## SnIn3V12Sc6Ge2 [P4/mmm]
ML-r2SCAN meta-GGA results
ε2 at 5 eV excluding the intraband (Drude) term: 8.1